# Approximate values from a learned model for possibly hypothetical materials

ML-r2SCAN gives GaCr₂Ru [P4₂/mmc] a Fermi velocity v_F (rms) of 2.95 ×10⁵ m/s.
ML-r2SCAN predicts that AlGaAu₂Mg₄ [R3̄m] has a Fermi velocity v_F (rms) of 11.3 ×10⁵ m/s.
ML-r2SCAN+rVV10 predicts that AuSbAs2 [I-42d] has a Fermi velocity v_F (rms) of 5.79 ×10⁵ m/s.
ML-r2SCAN predicts that Ga₈PdZr₂ [P4/mmm] has a Fermi velocity v_F (rms) of 7.02 ×10⁵ m/s.
ML-r2SCAN gives Mg3AgAu [C2/m] a Fermi velocity v_F (rms) of 10.9 ×10⁵ m/s.
ML-r2SCAN gives Al₂ZrSc [Pmmm] a Fermi velocity v_F (rms) of 4.12 ×10⁵ m/s.
ML-r2SCAN predicts that TlCo₂Sc [Pmma] has a Fermi velocity v_F (rms) of 3.23 ×10⁵ m/s.
ML-r2SCAN predicts that ZnAg₅Mg₆ [P2/m] has a Fermi velocity v_F (rms) of 12.3 ×10⁵ m/s.